A fitted model's guesses (not simulated directly)

compound & symmetry & theory & static ε_r \\
\hline
trigonal NbSnAg2S4 & P3_121, No. 152 & ML-r2SCANh & 19.8 \\